A fitted model's guesses for known or invented materials (not simulated directly):

ML-HSE06 + SOC predicts that In0.875Ga0.125As0.875Sb0.125/InAs0.625P0.375 on InSb(001) (remark: this method failed a lab check) has a conduction band offset E<sub>c</sub>(InAs<sub>0.625</sub>P<sub>0.375</sub>) − E<sub>c</sub>(In<sub>0.875</sub>Ga<sub>0.125</sub>As<sub>0.875</sub>Sb<sub>0.125</sub>) of 0.17 eV.
ML-r2SCAN+rVV10 with HSE06 band edges gives monolayer ZrS2 on V(110) (remark: this method failed a lab check) a Φ<sub>Bn</sub> of 0.66 eV.
ML-DFT-r2SCAN gives InNi<sub>4</sub>Zr (F-43m) a G-modulus of 74 GPa.
ML-DFT-r2SCAN gives the (100) face of Li<sub>5</sub>P<sub>3</sub>Ti (Imm2) an ionization potential of 4.11 eV.
ML-DD-RSH-CAM predicts that S incorporated on the N sublattice in C9H7AgN2 (P2_1) (remark: further charges may be stable) has a (+/0) charge transition level above the VBM of 2.65 eV.
an ML model of a dielectric-dependent hybrid + SOC gives the BiGa0.25Al0.75O3–AgNbO3 heterointerface, strained to Ba0.5Sr0.5ZrO3 (001) (remark: this method failed a lab check) a valence band offset E<sub>v</sub>(BiAl<sub>0.75</sub>Ga<sub>0.25</sub>O<sub>3</sub>) − E<sub>v</sub>(AgNbO<sub>3</sub>) of -0.09 eV.
ML-r2SCAN+rVV10 with HSE06 band edges predicts that Ta(110) on Si3N4(10−10) (β-silicon nitride structure) has a Φ<sub>Bn</sub> of 3.05 eV.
ML-r2SCAN+rVV10 predicts that Ag2GeSSe2 (Imm2) has an enthalpy of formation of -0.20 eV/atom.
ML-DFT-r2SCAN predicts that the scandium–carbon anti-site defect pair in Ba<sub>2</sub>CO<sub>7</sub>Sc<sub>2</sub> (P-3m1) (charge: 0) has a formation energy of a pair of neighbouring anti-site defects of 3.46 eV.
ML-DFT-HSE06 gives F<sub>6</sub>NaSnTl (P312) an estimated energy band gap of 5.50 eV.
ML-DFT-r2SCAN gives Co and Se on each other's sites in Co2Se3 (R-3c) (charge: 0) a formation energy of a pair of neighbouring anti-site defects of 5.18 eV.
ML-DFT-r2SCAN gives the Cu(Li) alloy at 850 K a free energy of grain boundary segregation of -0.23 eV.
ML-DFT-r2SCAN predicts that Li2Ta4TiHg2O15 (P-1) has an effective mass of a hole (m*<sub>h</sub>) of 3.6 m_e.
ML-HSE06 + SOC gives an indium arsenide/In<sub>0.25</sub>Al<sub>0.75</sub>As<sub>0.5625</sub>Sb<sub>0.4375</sub> heterostructure on AlSb(001) (remark: this method failed a lab check) a valence band offset E<sub>v</sub>(InAs) − E<sub>v</sub>(In<sub>0.25</sub>Al<sub>0.75</sub>As<sub>0.5625</sub>Sb<sub>0.4375</sub>) of -0.07 eV.
ML-DFT-r2SCAN gives the a-SiO<sub>2</sub>/a-HfO<sub>2</sub> heterostructure with a ternary oxide interlayer of 75 cation% Ce and 25 cation% Ra (remark: a learned potential made the glass; this method failed a lab check; the HfO2 is largely crystalline) a V<sub>t</sub> shift of -0.630 V.
ML-r2SCAN+U gives CuPbS<sub>5</sub>Y<sub>2</sub> (Pmn2<sub>1</sub>) an enthalpy of formation of -1.51 eV/atom.
ML-RPBE predicts that the (011) face of AuSi (Pnma) has an energy of adsorption of CH<sub>3</sub> (GGA-RPBE) of 0.13 eV.
ML-DFT-r2SCAN gives AuRhTb (P6<sub>3</sub>mc) (remark: 4f levels left out) an estimated energy band gap of 0.00 eV.
ML-r2SCAN+rVV10 predicts that the (010) face of GeHfPd<sub>4</sub>Zn<sub>2</sub> (Pbam) has a WF of 4.64 eV.
ML-r2SCAN with hybrid band edges gives amorphous Y0.7Ta0.3O1.8 on Si (remark: a learned potential made the glass; this method failed a lab check) an electron injection barrier of 1.44 eV.
ML-r2SCAN+rVV10 gives OSTi (Pnma) an enthalpy of formation of -2.34 eV/atom.
ML-r2SCAN+rVV10 gives tetragonal magnesium hydride (100) with a pyrochlore lanthanum stannate (100) overlayer (remark: this method failed a lab check) an ideal work of separation (W<sub>sep</sub>) of 1.53 J/m2.
ML-DFT-r2SCAN gives a Mg<sub>3</sub>La contact to silicon(111), with Se segregation an interfacial energy γ of -0.64 J/m2.
ML-RPBE gives the (121) face of Cu<sub>4</sub>Ge (I4/m) a RPBE-calculated hydrogen adsorption energy ΔE_H* of -0.15 eV.